Machine-learning estimates for known or invented materials (not first-principles results)

Calculations on Ni on Ge's site in Ag2GeTe2Se (space group Cmc21) (in the growth that favours it most) with ML-r²SCAN+rVV10 with HSE06 band edges (remark: further charges may be stable) yield a defect formation energy at mid-gap of 1.04 eV.

With ML-r²SCAN+rVV10 with HSE06 band edges, we obtain for a Cu(Mg) center in Mg₂TeSe (space group I4̄2d) (growth conditions giving the lowest defect formation energy) (remark: further charges may be stable) a defect formation energy at mid-gap of 0.63 eV.

Calculations on an Ag(Mg) center in MgCd₃Te₄ (space group I4̄2m) (growth conditions giving the lowest defect formation energy) with ML-r²SCAN+rVV10 with HSE06 band edges (remark: further charges may be stable) yield a defect formation energy at mid-gap of 0.29 eV.

Calculations on a V(Sb) center in Al₂Sn(SbO₃)₂F₂ (space group R3m) (growth conditions giving the lowest defect formation energy) with ML-r²SCAN with HSE06 band edges (remark: further charges may be stable) yield a defect formation energy at mid-gap of 3.76 eV.